Surrogate-model predictions

- LaRh(010)/RhSi(110) stack: estimated r2SCAN+rVV10 W_sep 2.49 J m-2
- R-3m Bi(0001) on I41/amd YSi2(101): estimated r2SCAN+rVV10 W_sep 0.74 J m-2
- CuPd(110) coating on CaWO4(112) (scheelite type): estimated r2SCAN+rVV10 (remark: this method failed a lab check: a work of adhesion's change between two substrates) W_sep 0.79 J m-2
- PrH2(110)/CdGeAs2(100) stack: estimated r2SCAN+rVV10 (remark: this method failed a lab check: work of separation) W_sep 1.56 J m-2
- MoB2(10-14)/AlGaN2(010) [wurtzite (10-10)] stack: estimated r2SCAN+rVV10 (remark: this method failed a lab check: work of separation) W_sep 2.43 J m-2
- MoP2(010)/Pd(111) stack: estimated r2SCAN+rVV10 W_sep 3.2 J m-2
- tetragonal MoO2(101)/Hf(10-11) stack: estimated r2SCAN+rVV10 W_sep 4.11 J m-2
- Fe3C(010)/TaS2(0001) stack: estimated r2SCAN+rVV10 W_sep 2.3 J m-2
- P-3m1 Cs2PtC2(10-10) on Pna21 CdP2(110): estimated r2SCAN+rVV10 W_sep 0.62 J m-2
- YTaO4(010)/Li2S(111) stack: estimated r2SCAN+rVV10 W_sep 0.74 J m-2
- Ta2B(101)/Si2N2O(010) stack: estimated r2SCAN+rVV10 (remark: this method failed a lab check: work of separation) W_sep 3.05 J m-2
- NbAs(001)/ScB2(0001) stack: estimated r2SCAN+rVV10 W_sep 5.18 J m-2
- ScSb(100)/SrTl(111) stack: estimated r2SCAN+rVV10 W_sep 1.04 J m-2
- MoO3(100)/MgGeAs2(001) stack: estimated r2SCAN+rVV10 W_sep 1.05 J m-2
- P6/mmm MgB2(10-11) on P42/ncm AuI(001): estimated r2SCAN+rVV10 (remark: this method failed a lab check: work of separation) W_sep 0.44 J m-2
- Co(0001) coating on Ti-ended Ti5Si3(10−11) (Mn5Si3 type): estimated r2SCAN+rVV10 (remark: this method has passed no lab check, and failed one on pairs that react) W_sep 4.05 J m-2